# A fitted model's guesses

At the ML-DFT-r2SCAN level, orthorhombic Ta₂ZrC in No. 38 (remark: without LO-TO splitting) shows a highest optical phonon frequency at Γ of 627 cm⁻¹. At the ML-DFT-r2SCAN level, tetragonal ordered Sr₀.₅Ca₀.₅Al₃Au₅ in No. 87 (remark: without LO-TO splitting) shows a highest optical phonon frequency at Γ of 337 cm⁻¹. According to ML-r2SCAN+rVV10, monoclinic H₁₂C₉NCl₂O₉ in No. 4 (remark: without LO-TO splitting) has a highest optical phonon frequency at Γ of 3757 cm⁻¹. At the ML-DFT-r2SCAN level, monoclinic Sr₂PbVO₆ in No. 14 (remark: without LO-TO splitting) shows a highest optical phonon frequency at Γ of 683 cm⁻¹. At the ML-DFT-r2SCAN level, tetragonal BaSrCuH₂O₂ in No. 139 (remark: without LO-TO splitting) shows a highest optical phonon frequency at Γ of 1320 cm⁻¹. According to ML-DFT-r2SCAN, monoclinic BaAgZnO₃ in No. 14 (remark: without LO-TO splitting) has a highest optical phonon frequency at Γ of 577 cm⁻¹. At the ML-DFT-r2SCAN level, orthorhombic Ta₂Ti₄Ge₃B₆ in No. 59 (remark: without LO-TO splitting) shows a highest optical phonon frequency at Γ of 778 cm⁻¹. At the ML-r2SCAN+U level, cubic HfNi₂O₄ in No. 227 (remark: without LO-TO splitting) shows a highest optical phonon frequency at Γ of 738 cm⁻¹. According to ML-DFT-r2SCAN, rhombohedral Sr₃Nd₄Gd₃Sc₉O₂₇ in No. 155 (remark: without LO-TO splitting) has a highest optical phonon frequency at Γ of 705 cm⁻¹. At the ML-r2SCAN+rVV10 level, triclinic CdIn₃SbSe₄ in No. 1 (remark: without LO-TO splitting) shows a highest optical phonon frequency at Γ of 210 cm⁻¹. At the ML-DFT-r2SCAN level, trigonal Lu₂O₂S (lutetium oxysulfide) in No. 164 (remark: without LO-TO splitting) shows a highest optical phonon frequency at Γ of 487 cm⁻¹. At the ML-r2SCAN+U level, hexagonal Sr₄CoRe₂O₁₂ in No. 174 (remark: without LO-TO splitting) shows a highest optical phonon frequency at Γ of 868 cm⁻¹. According to ML-r2SCAN+U, ZnBi2CrO6 in P1 (remark: without LO-TO splitting) has a highest optical phonon frequency at Γ of 685 cm⁻¹. According to ML-r2SCANh, hexagonal RbScO₂ in No. 194 (remark: without LO-TO splitting) has a highest optical phonon frequency at Γ of 574 cm⁻¹. According to ML-r2SCAN+rVV10, triclinic C₁₀H₈MnN₆O₄S₂ in No. 2 (remark: without LO-TO splitting) has a highest optical phonon frequency at Γ of 3270 cm⁻¹. According to ML-DFT-r2SCAN, monoclinic CuGe₂O₅ in No. 15 (remark: without LO-TO splitting) has a highest optical phonon frequency at Γ of 862 cm⁻¹. According to ML-DFT-r2SCAN, SrHfSiS5 in P-4 (remark: without LO-TO splitting) has a highest optical phonon frequency at Γ of 556 cm⁻¹. According to ML-r2SCAN+rVV10, Ta2FeIrGeSb in Pmn21 (remark: without LO-TO splitting) has a highest optical phonon frequency at Γ of 292 cm⁻¹. At the ML-r2SCAN+rVV10 level, monoclinic ordered TlTe₀.₂₅S₀.₇₅ in No. 6 (remark: without LO-TO splitting) shows a highest optical phonon frequency at Γ of 285 cm⁻¹. At the ML-r2SCAN+rVV10 level, trigonal Ba₂CaSb₂ in No. 164 (remark: without LO-TO splitting) shows a highest optical phonon frequency at Γ of 152 cm⁻¹. According to ML-r2SCAN+rVV10, trigonal EuAs₂O₆ in No. 162 (remark: without LO-TO splitting) has a highest optical phonon frequency at Γ of 719 cm⁻¹. At the ML-HSEsol level, rhombohedral TlNdSe₂ in No. 166 (remark: without LO-TO splitting) shows a highest optical phonon frequency at Γ of 164 cm⁻¹. According to ML-DFT-r2SCAN, orthorhombic CaZn(AsS₄)(SH) in No. 19 (remark: without LO-TO splitting) has a highest optical phonon frequency at Γ of 2400 cm⁻¹. According to ML-DFT-r2SCAN, Tl2Sn2Si2O7 in P-3m1 (remark: without LO-TO splitting) has a highest optical phonon frequency at Γ of 1042 cm⁻¹.